| Formula | Symmetry | Theory | mh* [m_e] |
|---|---|---|---|
| Rb2PrCl5 | Pnma, no. 62 | ML-r2SCAN+rVV10 | 7.2 |
| C8H22I6N2 | P-1, no. 2 | ML-r2SCAN+rVV10 | 2.05 |
| MgZn2Be3Te6 | I-42d | ML-r2SCAN+rVV10 | 0.55 |
| BiSnI5 | C2/m, no. 12 | ML-r2SCAN+rVV10 | 1.12 |
| Gd2Si3O9 | P63/mcm, no. 193 | ML-r2SCAN meta-GGA | 2.27 |
| Na8(O2)(OH)6 | P-1, no. 2 | ML-r2SCAN+rVV10 | 13.9 |
| RbKSrBr4 | P21/m, no. 11 | ML-r2SCAN+rVV10 | 1.89 |
| Eu5(BO3)3Cl | C2221 | ML-r2SCAN meta-GGA | 45 |
| Sr2ZrO4 | Pbam, no. 55 | ML-r2SCAN meta-GGA | 2.63 |
| Sc2P4S13 | P-1, no. 2 | ML-r2SCAN+rVV10 | 3.16 |
| Pa2V3Fe4Br16Cl8 | P21 | ML-r2SCAN+U+rVV10 | 31.1 |
| potassium hexafluoroplatinate(IV) (K2PtF6) | P-3m1, no. 164 | ML-r2SCAN meta-GGA | 8.4 |
| Ag2MnTeO6 | R3 | ML-r2SCAN+U | 3.7 |
| C12N3Cl3OF6 | P-1, no. 2 | ML-r2SCAN+rVV10 | 5.3 |
| Ag2MnSnSe4 | P-1, no. 2 | ML-r2SCAN+rVV10 | 1.11 |
| Ac2H4Se | R-3m, no. 166 | ML-r2SCAN meta-GGA | 0.77 |
| dithallium tritelluride (Tl2Te3) | Cc, no. 9 | ML-r2SCAN+rVV10 | 0.53 |
| Sr2LaTaO6 | C2/m, no. 12 | ML-r2SCAN meta-GGA | 3.3 |
| In6H11NO3S | C2, no. 5 | ML-r2SCAN+rVV10 | 1.07 |
| CsPClF3 | C2/m, no. 12 | ML-r2SCAN meta-GGA | 8.3 |
| Cs2Y3BO4N2 | R-3m, no. 166 | ML-r2SCAN meta-GGA | 2.71 |
| AgCd2AlSe4 | I-42m, no. 121 | ML-r2SCAN+rVV10 | 1.03 |
| NiAl2TiO6 | P21 | ML-r2SCAN+U | 8.3 |
| lithium iodide (LiI) | P63/mmc, no. 194 | ML-r2SCAN meta-GGA | 1.18 |